an ML model of a learned potential gives amorphous scandium silicon tantalum oxide (Sc0.54Si0.3Ta0.16O1.81) a mass density of 4.13 g/cm³.

ML-r²SCAN predicts that a crystalline Ni3Sb electrode on amorphous HfO2 (remark: a learned potential made the glass; this method failed a lab check) has an effective gate work function φm,eff of 4.49 eV.

ML-r2SCAN+U predicts that Mn3Nb4O24Sb2Ti3 (space group R-3m) (remark: without LO-TO splitting) has a highest Γ-point phonon frequency of 900 1/cm.

ML-r2SCAN+U on a learned potential's paths predicts that oxygen vacancy migration in Fe4KO12Si3 (space group P-1) (ion charge: -2, path: the easiest) has an activation barrier for hopping of 0.95 eV.

ML-r²SCAN predicts that the (110) surface of InGa4N5 (space group I-4m2) (from the bulk band edges) has an ionization energy of 5.71 eV.

ML-r2SCAN with HSE06 band edges gives an oxygen interstitial (O_{i}) in CaO4Y2 (space group Cmcm) (in the growth environment that most promotes this defect) (remark: further charges may be stable) a formation energy (EF = Eg/2) of 1.89 eV.

ML-HSE06 + spin-orbit coupling gives an Al0.1875Ga0.8125As/In0.5Ga0.5As0.875P0.125 heterostructure on a (001) In0.125Al0.875As substrate (remark: this method failed a lab check) a hole barrier from the first layer into the second layer of -0.13 eV.

ML-r²SCAN predicts that NbCr7Ir (space group Pbam) has a shear modulus of 104 GPa.

ML-r2SCAN on a learned potential's paths gives O migration by the vacancy mechanism in AcLuO3 (space group Pnma) (charge: -2, path: the easiest) an activation barrier for hopping of 0.49 eV.

ML-r²SCAN gives ZnSiO3 (space group R-3) a high-frequency dielectric constant ε∞ (r2SCAN) of 3.53.

ML-r2SCAN+D3 predicts that a-As-S-Ga (36 at.% S and 28 at.% Ga, balance As) (remark: a learned potential made the glass) has a ΔEf of -0.36 eV per atom.

ML-r2SCAN+rVV10 predicts that CaLuNiS3Te3Tl6 (space group C2/m) has an enthalpy of formation of -0.82 eV per atom.